Estimates, from a fitted model

# ML-estimated fundamental gap [electron volts]; ML-estimated bulk modulus [GPa]; ML-estimated static permittivity
Cs0.76K0.24Zn4Sb3 = 0.40, 29.0, 19.0
Sr3Sb1.7Bi0.3 = 0.9, 34.5, 18.8
CsBi0.15Sb0.85S2 = 2.0, 16.1, 17.8
BaCuSe3Y = 2.0, 49.2, 13.5
AgAuSe4 = 0.67, 37.0, 18.3
Sn0.001Sr0.8Se1.199 = 1.8, 40.6, 11.9
As6Cs9RbS26Sm4 = 2.4, 18.5, 10.1
Cs3Mn2Cl7 (I4/mmm) = 5.2, 20.1, 7.0
Lu3Mg2O21Pr3V4 = 3.1, 114, 13.1
BiCsSe3Zn = 1.4, 20.5, 15.6
CuIn0.86Al0.14Te2 = 1.1, 44.1, 11.9
In0.21P0.79Ga0.5As0.5 = 1.1, 61, 16.9
Er0.1Yb0.9F3 = 5.1, 88, 10.4
Cs2LiSe4V = 1.7, 16.2, 8.1
Tl0.22Sb1.4Bi0.6Se3 = 0.78, 38.2, 112
Rb2Na0.4K0.6FeCl6 (Fm-3m) = 2.2, 20.9, 7.2